Learned estimates of DFT results for materials that may not exist.

Calculations on RbMoO3 in Pm-3m with ML-r2SCAN yield an intraband plasma energy at the r2SCAN level of 4.70 eV. With ML-r2SCAN, we obtain for Ti6Ni21Sn28Ir7 in C2/m an intraband plasma frequency of 2.22 eV. With ML-r2SCAN, we obtain for Ca3Rh7As4 in Pmmm an intraband plasma frequency of 2.66 eV. Calculations on Ca2PtPb2F in Cmcm with ML-r2SCAN yield an intraband plasma frequency of 3.25 eV. With ML-r2SCAN, we obtain for Sr3Al2Zn2 in Immm an intraband plasma frequency of 3.21 eV. With ML-r2SCAN, we obtain for La4CoAg in P21/m an intraband plasma frequency of 2.18 eV. With ML-r2SCAN, we obtain for Mg5Cu6Al in Immm an intraband plasma frequency of 7.38 eV. With ML-r2SCAN, we obtain for Ce3NiSr2Zn2Al in Amm2 an intraband plasma frequency of 1.77 eV. Calculations on Sr2MgGeN in P4/mmm with ML-r2SCAN yield an intraband plasma frequency of 3.02 eV. With ML-r2SCAN, we obtain for Pd2Cu2Au3 in Pmma an intraband plasma frequency of 5.77 eV. Calculations on Li4C4As in P21/m with ML-r2SCAN yield an intraband plasma frequency of 3.57 eV. Calculations on Sc6GaTe5 in C2/m with ML-r²SCAN+rVV10 yield an intraband plasma frequency of 3.30 eV. Calculations on LaNiAs in I41md with ML-r2SCAN yield an intraband plasma frequency of 1.86 eV. Calculations on Ho6GaAs3P2 in C2/m with ML-r2SCAN yield an intraband plasma frequency of 2.71 eV. With ML-r2SCAN, we obtain for CaZn2InNi10Pd21 in P-3m1 an intraband plasma frequency of 3.91 eV. With ML-r²SCAN+rVV10, we obtain for La2CuSb in Fm-3m an intraband plasma frequency of 3.04 eV.